At the ML-DD-r²SCANH with spin-orbit coupling level, CrHfNa2O6 (No. 14) shows a DD-r²SCANH direct–fundamental gap difference E_g,dir − E_g of 0.010 eV.
At the ML-DD-r²SCANH with spin-orbit coupling level, AlCa2NaSe4 (No. 31) shows a DD-r²SCANH direct–fundamental gap difference E_g,dir − E_g of 0.000 eV.
At the ML-DD-r²SCANH with spin-orbit coupling level, Hg3Zn2Te3Se2 (No. 4) shows a DD-r²SCANH direct–fundamental gap difference E_g,dir − E_g of 0.000 eV.
At the ML-DD-r²SCANH with spin-orbit coupling level, Ca3LaPSe3 (No. 160) shows a DD-r²SCANH direct–fundamental gap difference E_g,dir − E_g of 0.104 eV.
According to ML-DD-r²SCANH with spin-orbit coupling, Tl2ThLi4K2Te4Se2 (No. 12) has a DD-r²SCANH direct–fundamental gap difference E_g,dir − E_g of 0.174 eV.
According to ML-DD-r²SCANH with spin-orbit coupling, ZnCs2SiTe2Se2 (No. 113) has a DD-r²SCANH direct–fundamental gap difference E_g,dir − E_g of 0.092 eV.
At the ML-DD-r²SCANH with spin-orbit coupling level, In3CuP2S2 (No. 115) shows a DD-r²SCANH direct–fundamental gap difference E_g,dir − E_g of 0.000 eV.
According to ML-DD-r²SCANH, orthorhombic perovskite ScNdO3 (remark: 4f levels left out) has a DD-r²SCANH direct–fundamental gap difference E_g,dir − E_g of 0.006 eV.
According to ML-DD-r²SCANH with spin-orbit coupling, V6AcRa3CsO20 (No. 123) has a DD-r²SCANH direct–fundamental gap difference E_g,dir − E_g of 0.014 eV.
At the ML-DD-r²SCANH with spin-orbit coupling level, LuAs3P4Ru (No. 58) shows a DD-r²SCANH direct–fundamental gap difference E_g,dir − E_g of 0.138 eV.
At the ML-DD-r²SCANH with spin-orbit coupling level, BaGeSb2O8 (No. 147) shows a DD-r²SCANH direct–fundamental gap difference E_g,dir − E_g of 0.146 eV.
At the ML-DD-r²SCANH with spin-orbit coupling level, CsGdNb2O7 (P4/mmm) shows a DD-r²SCANH direct–fundamental gap difference E_g,dir − E_g of 0.222 eV.